Approximate values from a learned model for known or invented materials

orthorhombic Au2Ir6NiPd9V4 in Amm2 / ML-r2SCAN meta-GGA / plasma frequency: 3.23 eV
WFe4Ge in Imma / ML-r2SCAN, from the Fermi surface / average unscreened plasma frequency: 3.18 eV